Crystal; Functional; Remark; Result
Y₂SiO₅(101̄) (C2/c) on a SiC₂N₄(110) (Pn3̄m) substrate; ML-r2SCAN+rVV10 with HSE06 band edges; -; valence band offset ΔEv (positive if lower in SiC₂N₄) -0.79 eV
GaP(110) (F4̄3m) on an AgCl(110) (Fm3̄m) substrate, coincidence cell 2; ML-r2SCAN+rVV10 with HSE06 band edges; -; valence band offset ΔEv (positive if lower in AgCl) 1.24 eV
Fd-3m MgSc2S4(100) on C2/c GdNbO4(010); ML-r2SCAN+rVV10 with HSE06 band edges; 4f levels left out; valence band offset ΔEv (positive if lower in GdNbO₄) 2.15 eV
F-43m ScAuSn(110) on R-3m CuCrO2(1-102); ML-r2SCAN+rVV10 with HSE06 band edges; -; valence band offset ΔEv (positive if lower in CuCrO₂) 1.87 eV
Bi₂Sn₂O₇(110) (Fd3̄m) on an AgInS₂(101) (I4̄2d) substrate; ML-r2SCAN+rVV10 with HSE06 band edges; -; valence band offset ΔEv (positive if lower in AgInS₂) -1.53 eV
GeTe(100) (Fm3̄m) on a GaSe(0001) (P6₃/mmc) substrate; ML-r2SCAN+rVV10 with HSE06 band edges; -; valence band offset ΔEv (positive if lower in GaSe) 1.14 eV
Gd₃NbO₇(100) (Cmcm) on a TbN(100) (Fm3̄m) substrate; ML-r2SCAN+rVV10 with HSE06 band edges; 4f levels left out; valence band offset ΔEv (positive if lower in TbN) -2.58 eV
P21 HfZrO4(001) [ferroelectric hafnia (100)] on F-43m InSb(111)A; ML-r2SCAN+rVV10 with HSE06 band edges; -; valence band offset ΔEv (positive if lower in InSb) -4.42 eV
RbCaF₃(100) (Pm3̄m) on a ZnSe(110) (F4̄3m) substrate; ML-r2SCAN+rVV10 with HSE06 band edges; -; valence band offset ΔEv (positive if lower in ZnSe) -3.79 eV
K₂SnCl₆(111) (Fm3̄m) on a BN(0001) (P6₃/mmc) substrate; ML-r2SCAN+rVV10 with HSE06 band edges; -; valence band offset ΔEv (positive if lower in BN) -1.34 eV
K₂SiF₆(110) (Fm3̄m) on a NaInS₂(101̄4) (R3̄m) substrate; ML-r2SCAN+rVV10 with HSE06 band edges; -; valence band offset ΔEv (positive if lower in NaInS₂) -4.90 eV
I-4 ZnIn2Se4(100) on Fm-3m GeTe(100), fit 2; ML-r2SCAN+rVV10 with HSE06 band edges; -; valence band offset ΔEv (positive if lower in GeTe) -1.80 eV
Ba₃P₄(110) (Fdd2) on a GeTe(112̄0) (R3m) substrate; ML-r2SCAN+rVV10 with HSE06 band edges; -; valence band offset ΔEv (positive if lower in GeTe) -0.38 eV
KLaS₂(101̄4) (R3̄m) on a SrCN₂(011̄2) (R3̄m) substrate; ML-r2SCAN+rVV10 with HSE06 band edges; -; valence band offset ΔEv (positive if lower in SrCN₂) 0.13 eV
R-3m KBiS2(10-14) on Pm-3m RbMnF3(100); ML-r2SCAN+rVV10 with HSE06 band edges; -; valence band offset ΔEv (positive if lower in RbMnF₃) 0.86 eV
RbO(001) (Immm) on a BaZnF₄(010) (Cmc2₁) substrate; ML-r2SCAN+rVV10 with HSE06 band edges; -; valence band offset ΔEv (positive if lower in BaZnF₄) 5.76 eV
Rb₂Te(110) (Fm3̄m) on an InGaSb₂(100) (P4̄m2) [zincblende (110)] substrate; ML-r2SCAN+rVV10 with HSE06 band edges; -; valence band offset ΔEv (positive if lower in InGaSb₂) -1.68 eV
SnSe₂(0001) (P3̄m1) on an AlAs(110) (F4̄3m) substrate; ML-r2SCAN+rVV10 with HSE06 band edges; -; valence band offset ΔEv (positive if lower in AlAs) -0.34 eV
NaCl(100) (Fm3̄m) on a Si(110) (Fd3̄m) substrate; ML-r2SCAN+rVV10 with HSE06 band edges; -; valence band offset ΔEv (positive if lower in Si) -3.40 eV
BaAgSb(0001) (P6₃/mmc) on a MgTi₂O₅(023) (Cmcm) substrate; ML-r2SCAN+rVV10 with HSE06 band edges; -; valence band offset ΔEv (positive if lower in MgTi₂O₅) 4.34 eV
HfS₃(001) (P2₁/m) on a Nb₂O₅(001) (C2/c) substrate, coincidence cell 2; ML-r2SCAN+rVV10 with HSE06 band edges; -; valence band offset ΔEv (positive if lower in Nb₂O₅) 2.19 eV
Fm-3m LiCl(100) on I-42d CuGaSe2(110); ML-r2SCAN+rVV10 with HSE06 band edges; -; valence band offset ΔEv (positive if lower in CuGaSe₂) -3.12 eV
CaO₂(001) (I4/mmm) on a Li₃N(101̄0) (P6/mmm) substrate; ML-r2SCAN+rVV10 with HSE06 band edges; -; valence band offset ΔEv (positive if lower in Li₃N) -2.74 eV
YVO₄(110) (I4₁/amd) on a PbF₄(001) (I4/mmm) substrate; ML-r2SCAN+rVV10 with HSE06 band edges; -; valence band offset ΔEv (positive if lower in PbF₄) 2.27 eV